Machine-learning estimates, not calculations

Q: What does surrogate HSE06 give for a single H interstitial paired with B occupying one Hf site at nearest-neighbour distance in monoclinic HfO2?
A: The binding energy (positive if they attract) (B_Hf(-1) + H_i(+1) → B_Hf–H_i(0)) is 1.39 eV.

Q: What does ML-predicted HSE06 give for C at a site normally held by As and a single H interstitial on neighbouring sites in zinc-blende GaAs (F-43m)?
A: The charge-neutral pair binding energy is 2.71 eV.

Q: What does surrogate HSE06 give for Ca on Ge's site next to interstitial K in quartz-type GeO2?
A: The neutral binding energy is 4.8 eV.

Q: What does ML-predicted HSE06 give for the Ge_Zn-Y_Zn complex in zinc-blende ZnS (F-43m)?
A: The binding energy evaluated at mid-gap is 0.18 eV.

Q: What does ML-HSE06 give for the 1NN complex of Se on the C sublattice with an interstitial F atom in 4H-SiC?
A: The binding energy of the pair in charge state +1 is 1.22 eV.

Q: What does ML-estimated HSE06 give for an extra, interstitial nickel atom beside tellurium replacing an oxygen atom in alpha-Al2O3 (R-3c)?
A: The stabilization energy of the pair in Te_O(+1) + Ni_i(+2) → Te_O–Ni_i(+3) is 0.05 eV.

Q: What does surrogate HSE06 give for an extra O atom between lattice sites as a nearest neighbour of Fe substituting for Al in wurtzite AlN?
A: The binding energy (positive if they attract) (Fe_Al(0) + O_i(-2) → Fe_Al–O_i(-2)) is 0.65 eV.

Task: estimate the ML-predicted HSE06 result for a complex of an extra, interstitial iron atom and interstitial zinc in wurtzite ZnO (P63mc).
Answer: fixed-charge binding energy for Fe_i(+1) + Zn_i(+2) → Fe_i–Zn_i(+3) -0.73 eV

Task: estimate the ML-HSE06 result for the Ge-on-B substitution and an extra C atom between lattice sites on neighbouring sites in zinc-blende BN.
Answer: binding energy associated with Ge_B(+1) + C_i(0) → Ge_B–C_i(+1) 0.5 eV

Task: estimate the ML-HSE06 result for interstitial F next to interstitial N in anatase TiO2.
Answer: Fermi-level-dependent binding energy at the host's own trapped hole's level -0.15 eV

Task: estimate the ML-HSE06 result for the Sr_Zr-Ta_Zr pair in baddeleyite (ZrO2).
Answer: Fermi-level-dependent binding energy at the host's own trapped hole's level 0.03 eV

Task: estimate the estimated HSE06 result for the Al_Si-Zn_Si pair in quartz (SiO2) (P3221).
Answer: binding energy, neutral complex from neutral partners 1.19 eV

Q: What does ML-HSE06 give for the Mg_W-Mn_i pair in bulk 2H-WSe2?
A: The binding energy for E_F pinned at mid-gap is 2.92 eV.

Q: What does ML-HSE06 give for Na replacing an In atom next to Zr substituting for In in bixbyite In2O3?
A: The complex binding energy for total charge +1 is 0.32 eV.

Q: What does ML-HSE06 give for Ca on Ga's site next to Sn on In's site in InGaZnO4 (P2/m) (an ordered alloy)?
A: The complex binding energy for total charge 0 is 0.36 eV.

Q: What does estimated HSE06 give for the B_Ga-S_O complex in β-Ga2O3?
A: The binding energy with the Fermi level at the host's own trapped hole's level is 1.23 eV.

Q: What does ML-estimated HSE06 give for a complex of an extra, interstitial C atom and a F interstitial in zinc-blende SiGe (F-43m) (an ordered alloy)?
A: The fixed-charge binding energy for C_i(+1) + F_i(-1) → C_i–F_i(0) is 1.25 eV.

Q: What does surrogate HSE06 give for Li on Ca's site next to Sn on Ca's site in fluorite CaF2?
A: The complex binding energy with E_F at mid-gap is 1.07 eV.

Task: estimate the ML-estimated DFT-HSE06 result for substitutional Pt paired with interstitial vanadium in diamond cubic silicon.
Answer: pairing energy for (Pt_Si–vanadium_i) (q = +1) formed from Pt_Si (q = 0) + vanadium_i (q = +1) (energy released on pairing) 1.24 eV

Task: estimate the surrogate HSE06 result for a nearest-neighbor pair of a N atom at an interstitial site and a Si_Ga substitution in zinc-blende GaSb (F-43m).
Answer: binding energy for all-neutral constituents 1.47 eV

Task: estimate the ML-estimated HSE06 result for In at a site normally held by Sr and F at a site normally held by O side by side in antiferrodistortive SrTiO3.
Answer: complex binding energy for total charge +1 -0.06 eV

Task: estimate the ML-HSE06 result for K on Al's site next to Si on Al's site in zinc-blende AlAs.
Answer: binding energy for K_Al(-1) + Si_Al(+1) → K_Al–Si_Al(0) 0.7 eV

Q: What does surrogate HSE06 give for arsenic-site tellurium complexed with an interstitial vanadium atom in cubic boron monoarsenide (F4̄3m, no. 216)?
A: The complex binding energy for Te_As⁺ + vanadiumᵢ⁰ ⇌ (Te_As-vanadiumᵢ)⁺ (positive if bound) is 0.24 eV.

Q: What does estimated HSE give for a scandium dopant on a cerium site paired with interstitial vanadium in ceria (CeO2)?
A: The binding energy of the complex (positive means attraction) for Sc_Ce′ + vanadium_i^•• -> (Sc_Ce-vanadium_i)^• is 1.11 eV.

Task: estimate the ML-HSE06 result for a complex of Mg at a Sc site and Mn replacing a Sc atom in bixbyite Sc2O3.
Answer: complex binding energy for total charge -2 -0.17 eV

Task: estimate the estimated HSE06 result for K on W's site next to Se on S's site in 2H-WS2.
Answer: reaction energy gain for K_W(0) + Se_S(0) → K_W–Se_S(0) 0.26 eV

Q: What does ML-estimated HSE06 give for the Si_C-Be_i complex in diamond?
A: The binding energy (attraction positive) for Si_C(0) + Be_i(0) → Si_C–Be_i(0) is 0.08 eV.

Q: What does ML-predicted HSE06 give for Be substituting for Al paired with Sc in place of one La atom in rhombohedral LaAlO3 (R-3c)?
A: The binding energy of the 0 complex is 0.11 eV.

Q: What does ML-predicted HSE06 give for the nearest-neighbour configuration of Lu on the Sn sublattice and a single C atom replacing O in cassiterite (SnO2)?
A: The binding energy (positive if they attract) (C_O(+4) + Lu_Sn(-1) → C_O–Lu_Sn(+3)) is 2.14 eV.

Q: What does ML-estimated HSE06 give for a Ni interstitial beside an As_La substitution in hexagonal La2O3 (P-3m1)?
A: The binding energy (positive if they attract) (As_La(-4) + Ni_i(0) → As_La–Ni_i(-4)) is 1.59 eV.

Task: estimate the ML-predicted HSE06 result for the Pd_Ge substitutional defect adjacent to the Se-on-Ge substitution in diamond-cubic Ge (Fd-3m).
Answer: binding energy (positive if they attract) (Pd_Ge(-1) + Se_Ge(+2) → Pd_Ge–Se_Ge(+1)) 1.16 eV

Q: What does ML-HSE06 give for a complex of Fe in place of one Zn atom and substitutional Y on the Zn sublattice in zinc-blende ZnTe?
A: The binding energy (positive if they attract) (Fe_Zn(0) + Y_Zn(-1) → Fe_Zn–Y_Zn(-1)) is 0.16 eV.